Values estimated by a neural network for possibly hypothetical materials

Within ML-r²SCAN+rVV10 with HSE06 band edges, Zr<sub>5</sub>Te<sub>6</sub> (10-10) [P-3m1]/CaF<sub>2</sub> (111) [Fm-3m] (remark: this method failed a lab check) is found to have a barrier height Φ<sub>Bn</sub> of 2.52 eV.

Within ML-r²SCAN+rVV10 with HSE06 band edges, Pt (111) [Fm-3m]/ZnSb<sub>2</sub>O<sub>6</sub> (100) [P4<sub>2</sub>/mnm] (remark: this method failed a lab check) is found to have a barrier height Φ<sub>Bn</sub> of 0.34 eV.

Pt (100) [Fm-3m]/ZnSb<sub>2</sub>O<sub>6</sub> (100) [P4<sub>2</sub>/mnm] was studied in ML-r²SCAN+rVV10 with HSE06 band edges (remark: this method failed a lab check), where its barrier height Φ<sub>Bn</sub> equals 0.24 eV.

Within ML-r²SCAN+rVV10 with HSE06 band edges, W<sub>2</sub>B (101) [I4/mcm]/Zn<sub>2</sub>SnO<sub>4</sub> (010) [Imma] [spinel (110)] (remark: this method failed a lab check) is found to have a barrier height Φ<sub>Bn</sub> of 0.16 eV.

Within ML-r²SCAN+rVV10 with HSE06 band edges, ZrAl<sub>3</sub> (101) [I4/mmm]/Ba<sub>3</sub>In<sub>2</sub>O<sub>6</sub> (001) [I4/mmm] (remark: this method failed a lab check) is found to have a barrier height Φ<sub>Bn</sub> of -0.38 eV.

Within ML-r²SCAN+rVV10 with HSE06 band edges, Fm-3m Au(111) on R-3m SrNiF6(11-20) (remark: this method failed a lab check) is found to have a barrier height Φ<sub>Bn</sub> of 0.53 eV.

Within ML-r²SCAN+rVV10 with HSE06 band edges, TiW (100) [Fd-3m] [bcc (100)]/KO (110) [Cmce] (remark: this method failed a lab check) is found to have a barrier height Φ<sub>Bn</sub> of 1.93 eV.

Within ML-r²SCAN+rVV10 with HSE06 band edges, C2/m NbTe2(20-1) on C2/m Sc2Si2O7(110) (remark: this method failed a lab check) is found to have a barrier height Φ<sub>Bn</sub> of 3.06 eV.

Im-3m Na(110) on I4/mcm KInTe2(100) was studied in ML-r²SCAN+rVV10 with HSE06 band edges (remark: this method failed a lab check), where its barrier height Φ<sub>Bn</sub> equals -0.14 eV.

TaN (100) [Fm-3m]/CaCN<sub>2</sub> (01-12) [R-3m] was studied in ML-r²SCAN+rVV10 with HSE06 band edges (remark: this method failed a lab check), where its barrier height Φ<sub>Bn</sub> equals 1.47 eV.

ScNi<sub>2</sub> (111) [Fd-3m]/WS<sub>2</sub> (0001) [P6<sub>3</sub>/mmc] was studied in ML-r²SCAN+rVV10 with HSE06 band edges (remark: this method failed a lab check), where its barrier height Φ<sub>Bn</sub> equals 0.61 eV.

Within ML-r²SCAN+rVV10 with HSE06 band edges, P63/mmc Mg(10-10) on P42/mnm TiO2(101) (remark: this method failed a lab check) is found to have a barrier height Φ<sub>Bn</sub> of 0.38 eV.

Within ML-r²SCAN+rVV10 with HSE06 band edges, V<sub>3</sub>Sb (111) [Pm-3n]/BaMg<sub>2</sub>As<sub>2</sub> (0001) [P-3m1] (remark: this method failed a lab check) is found to have a barrier height Φ<sub>Bn</sub> of 0.36 eV.

Within ML-r²SCAN+rVV10 with HSE06 band edges, NiSi (011) [Pnma]/BeSe (111)A [F-43m] (remark: this method failed a lab check) is found to have a barrier height Φ<sub>Bn</sub> of 1.53 eV.

Im-3m Cr(110) on R3m CsGeI3(11-20) was studied in ML-r²SCAN+rVV10 with HSE06 band edges (remark: this method failed a lab check), where its barrier height Φ<sub>Bn</sub> equals 0.88 eV.

Ti (10-11) [P6<sub>3</sub>/mmc]/BeSiN<sub>2</sub> (100) [Pna2<sub>1</sub>] was studied in ML-r²SCAN+rVV10 with HSE06 band edges (remark: this method failed a lab check), where its barrier height Φ<sub>Bn</sub> equals 2.96 eV.

TaAs<sub>2</sub> (20-1) [C2/m]/SrNiF<sub>6</sub> (10-10) [R-3m] was studied in ML-r²SCAN+rVV10 with HSE06 band edges (remark: this method failed a lab check), where its barrier height Φ<sub>Bn</sub> equals 0.47 eV.

C (0001) [P6<sub>3</sub>/mmc]/Ag<sub>2</sub>ZnSnS<sub>4</sub> (001) [I-42m] was studied in ML-r²SCAN+rVV10 with HSE06 band edges (remark: this method failed a lab check), where its barrier height Φ<sub>Bn</sub> equals 0.60 eV.

TiGe<sub>2</sub> (111) [Fddd]/SrCuAs (10-12) [P6<sub>3</sub>/mmc] was studied in ML-r²SCAN+rVV10 with HSE06 band edges (remark: this method failed a lab check), where its barrier height Φ<sub>Bn</sub> equals 0.54 eV.

Nb<sub>2</sub>GaC (0001) [P6<sub>3</sub>/mmc]/SnO<sub>2</sub> (10-10) [P3<sub>1</sub>21] was studied in ML-r²SCAN+rVV10 with HSE06 band edges (remark: this method failed a lab check), where its barrier height Φ<sub>Bn</sub> equals -0.16 eV.

Cu (111) [Fm-3m]/Bi<sub>2</sub>Se<sub>3</sub> (0001) [R-3m] was studied in ML-r²SCAN+rVV10 with HSE06 band edges (remark: this method failed a lab check), where its barrier height Φ<sub>Bn</sub> equals -0.87 eV.

Ag (100) [Fm-3m]/Ba<sub>3</sub>GeO (010) [Pnma] was studied in ML-r²SCAN+rVV10 with HSE06 band edges (remark: this method failed a lab check), where its barrier height Φ<sub>Bn</sub> equals 0.67 eV.

Within ML-r²SCAN+rVV10 with HSE06 band edges, AuSn (0001) [P6<sub>3</sub>/mmc]/C (111) [Fd-3m], lattice match 2 (remark: this method failed a lab check) is found to have a barrier height Φ<sub>Bn</sub> of 4.20 eV.

Ta<sub>2</sub>N (10-10) [P-31m]/HfS<sub>3</sub> (001) [P2<sub>1</sub>/m] was studied in ML-r²SCAN+rVV10 with HSE06 band edges (remark: this method failed a lab check), where its barrier height Φ<sub>Bn</sub> equals 0.13 eV.